Machine-learning estimates for known or invented materials (not simulated directly):

ScCaSmZn [P4mm, No. 99], neutral point defect Va_Sc, Sc-rich chemical potentials; ML-DFT-r2SCAN; defect formation energy (no ionic relaxation): 1.73 eV
Sc3Cu2Zn [P-3m1, No. 164]; ML-DFT-r2SCAN; bulk modulus under hydrostatic loading: 92 GPa
Ba11Si2P11Cl [P21], C on P's site, in the growth that favours it most; ML-r2SCAN+rVV10 with HSE06 band edges (remark: further charges may be stable); defect formation energy of the 0 charge state for EF at the valence band edge: 2.79 eV
SmAl8CdHg2 [Pmmn, No. 59]; ML-DFT-r2SCAN; ρ: 6.35 g/cc
Ba5Zn5Ag2GeIr6 [C2/m, No. 12]; ML-DFT-r2SCAN; phonon free energy at 1000 K: -510 meV atom⁻¹
NaAsTe2 [C2/c, No. 15], point defect Te_Na; ML-DFT-HSE06 (remark: further charges may be stable); acceptor level (0/-) below Ec: 0.35 eV
La4V21Co37Cu [I4/mmm, No. 139]; ML-DFT-r2SCAN; reflectivity at 650 nm: 59.1 %
Sr4Li2AlGaSe8 [P21/m]; ML-r2SCAN+SOC; valence-band spin-splitting energy: 0.00 meV